{"compound": "amorphous Zn39Se48Nb13", "method": "ML-r2SCAN with HSE06's shift", "remark": "a learned potential made the glass; this method failed a lab check", "predicted optical band gap (Tauc) [eV]": 1.9}
{"compound": "amorphous (ZrO2)0.637(HfO2)0.246(Al2O3)0.078(Nb2O5)0.039", "method": "ML-r2SCAN with HSE06's shift", "remark": "a learned potential made the glass; this method failed a lab check", "predicted optical band gap (Tauc) [eV]": 4.7}